Surrogate-model predictions

## rutile TiO2 (P42/mnm), As-on-O substitution as a nearest neighbour of one Li atom in place of a host Ti atom
surrogate HSE06 results
binding energy (positive if they attract) (As_O(+1) + Li_Ti(-3) → As_O–Li_Ti(-2)): 0.71 eV

## diamond, substitutional nickel on the carbon sublattice beside an As_C substitution
ML-estimated HSE06 results
stabilization energy of the pair in As_C(+1) + Ni_C(-1) → As_C–Ni_C(0): 1.71 eV

## monoclinic ZrO2, one Al atom in place of a host Zr atom adjacent to an extra O atom between lattice sites
ML-predicted HSE06 results
binding energy (Fermi level at mid-gap): 0.3 eV

## zinc-blende AlAs (F-43m), S_As-S_As complex
estimated HSE06 results
neutral-state association energy: 0.13 eV

## alpha-CaF2, C_F-V_F pair
surrogate HSE06 results
binding energy (positive if they attract) (C_F(+5) + v_F(+1) → C_F–v_F(+6)): -1.84 eV

## rutile SnO2, Na on Sn's site next to interstitial Co
ML-estimated HSE06 results
complex binding energy, Na_Sn(-1) + Co_i(+2) → Na_Sn–Co_i(+1): 3.27 eV

## zinc-blende InP, F substituting for P paired with K on the In sublattice at nearest-neighbour distance
ML-estimated HSE06 results
binding energy in the neutral charge state: 3.62 eV

## α-quartz SiO2 (P3221), interstitial Li next to interstitial O
ML-predicted HSE06 results
binding energy (positive if they attract) (between neutral defects): 4.97 eV

## zinc-blende CdTe, O occupying one Te site in the first coordination shell of Si at a site normally held by Cd
ML-HSE06 results
binding energy (positive if they attract) (O_Te(0) + Si_Cd(+2) → O_Te–Si_Cd(+2)): 0.24 eV

## bulk 2H-MoS2, Mg substituting for Mo next to a Ni atom at an interstitial site
ML-HSE06 results
Fermi-level-dependent binding energy at the conduction band's bottom: 0.9 eV

## HfZrO4 (Pc), C on Zr's site next to Mn on Hf's site, an ordered alloy
surrogate HSE06 results
pair binding energy at total charge 0: 0.56 eV

## α-Al2O3 (R-3c), Co at an interstitial site with Cu at an interstitial site as its nearest neighbour
ML-predicted HSE06 results
complex binding energy with E_F at the valence band's top: -2.28 eV

## cubic Sc2O3 (Ia-3), I on O's site next to interstitial F
surrogate HSE06 results
binding energy (Fermi level at the conduction band's bottom): 0.46 eV

## InGaZnO4 (P2/m), Mg replacing a Ga atom next to Ti substituting for In, an ordered alloy
estimated HSE06 results
binding energy for Mg_Ga(-1) + Ti_In(+1) → Mg_Ga–Ti_In(0): 0.41 eV

## zinc-blende GaSb, one Be atom in place of a host Ga atom directly beside interstitial F
ML-HSE06 results
binding energy, neutral complex from neutral partners: 0.67 eV

## 4H-SiC, Ga_Si-N_i pair
surrogate HSE06 results
binding energy with the Fermi level at the valence band's top: 1.15 eV

## diamond cubic silicon, vanadium on a lattice site neighboring an interstitial Na atom
surrogate hybrid DFT (HSE06) results
binding energy (positive if they attract) (vanadium_Si(-1) + Na_i(+1) → vanadium_Si–Na_i(0)): 0.76 eV

## polar orthorhombic HfO2, F_O-Nb_Hf complex
estimated HSE06 results
pair binding energy at total charge -3: 0.69 eV

## zinc-blende BAs, hafnium in place of one boron atom paired with an extra, interstitial chlorine atom
surrogate HSE06 results
E_B (neutral): 1.71 eV

## wurtzite ZnO, Ba in place of one Zn atom next to S substituting for O
ML-predicted HSE06 results
binding energy (positive if they attract) (Ba_Zn(0) + S_O(0) → Ba_Zn–S_O(0)): -0.15 eV

## wurtzite AlN, Lu on Al's site next to Sc on Al's site
ML-HSE06 results
binding energy when E_F lies at the valence band's top: 0.01 eV

## monoclinic Ga2O3, single F interstitial paired with the Ga interstitial at nearest-neighbour distance
ML-estimated HSE06 results
neutral complex dissociation energy: 3.68 eV

## 2H-WSe2, La_W-Si_W pair
ML-predicted HSE06 results
charge-conserving binding energy for La_W(+1) + Si_W(0) → La_W–Si_W(+1): 1.03 eV

## wurtzite GaN (P63mc), Li at an interstitial site and the Y_Ga substitutional defect on neighbouring sites
ML-HSE06 results
binding energy of the neutral pair: 0.11 eV

## In0.5Ga0.5As, with In and Ga in alternate (001) planes (the real alloy is mostly random), Li on Ga's site next to Sn on In's site
estimated HSE06 results
stabilization energy of the pair in Li_Ga(-2) + Sn_In(+1) → Li_Ga–Sn_In(-1): 0.56 eV

## beta-Si3N4 (P63/m), complex of an iodine atom occupying a nitrogen site and antimony substituting for silicon
ML-predicted HSE06 results
defect-pair binding energy for I_N(+2) + Sb_Si(+1) → I_N–Sb_Si(+3): -1.36 eV

## cubic ZnS, Li in place of one Zn atom paired with a Sb atom occupying a Zn site
ML-estimated HSE06 results
binding energy (positive if they attract) (Li_Zn(-1) + Sb_Zn(0) → Li_Zn–Sb_Zn(-1)): 0.14 eV

## HfSiO4 (I41/amd), Nb_Hf-Mn_i pair
estimated HSE06 results
binding energy for Nb_Hf(+1) + Mn_i(+4) → Nb_Hf–Mn_i(+5): -1.35 eV

## zinc-blende SiGe, one C atom in place of a host Si atom adjacent to an extra Si atom between lattice sites, an ordered alloy
ML-HSE06 results
complex binding energy for total charge +2: 1 eV

## h-BN (P63/mmc), nearest-neighbor pair of a Zn_B substitution and a fluorine atom occupying a nitrogen site
ML-HSE06 results
binding energy at E_F = the valence band's top: 2.44 eV

## zinc-blende GaAs, Cu_i-Ni_i pair
ML-predicted HSE06 results
defect-pair binding energy for Cu_i(-1) + Ni_i(0) → Cu_i–Ni_i(-1): 0.36 eV

## ceria (CeO2) (Fm-3m), nearest-neighbour pair of N on the O sublattice and P at a site normally held by Ce
ML-predicted HSE06 results
complex binding energy for total charge +6: 1.35 eV